All results below come from a machine-learned surrogate that estimates what the named method would give; none is a calculation or measurement. Some random noise has been added.

The estimated r2SCAN functional places the segregation energy (minimum dopant energy over interface sites minus its energy within the semiconductor) for an extra Ti atom between lattice sites at the plane of contact between a-Al₂O₃ and Si₃Ge(001) (remark: an idealized interface; a learned potential made the glass) at -2.11 eV.
Our estimated r2SCAN estimate of the segregation energy (negative when the best interface site is more stable than a site inside the semiconductor) for Gd on SiGe(110) with a single Ag interstitial at the interface (remark: an idealized interface) is about -4.8 eV.
We report the estimated r2SCAN best-site segregation energy (interface minus semiconductor interior) for S on a host lattice site at the ScPd/Ge(001) interface (remark: an idealized interface) as -3.9 eV.
Entry for the Au_i defect at the Sb (arsenic type)/SiGe(110) interface (remark: an idealized interface): estimated r2SCAN interfacial dopant segregation energy = -2.79 eV.
With estimated r2SCAN, the segregation energy (negative when the best interface site is more stable than a site inside the semiconductor) for interstitial vanadium at the buried interface of YIn₃ (relaxed from COD 1539399)-covered Ge(111) (remark: an idealized interface) is -1.7 eV.
In the estimated r2SCAN description of Zn on a host lattice site at the interface of Si(111) with an overlayer of Zr₂Si (remark: an idealized interface), the interfacial dopant segregation energy is -1.72 eV.
